Machine-learning estimates, not calculations

Calculations on TaN(10-10) (P-6m2) on a rhombohedral Y6WO12(11-20) substrate with ML-estimated r2SCAN+rVV10 (remark: this method failed a lab check: work of separation) yield a work of separation of 1.02 J m-2.
Calculations on NaCl(110) (rock salt type) with a Tl(0001) overlayer with ML-estimated r2SCAN+rVV10 (remark: this method failed a lab check: a work of adhesion's change between two substrates) yield a work of separation of 0.35 J m-2.
Calculations on cubic V3Sb(110) on an orthorhombic Co2Si(100) substrate with ML-estimated r2SCAN+rVV10 yield a work of separation of 6.01 J m-2.
Calculations on Li2CO3(001) (zabuyelite type) with a Ca(111) overlayer with ML-estimated r2SCAN+rVV10 (remark: this method failed a lab check: a work of adhesion's change between two substrates) yield a work of separation of 0.49 J m-2.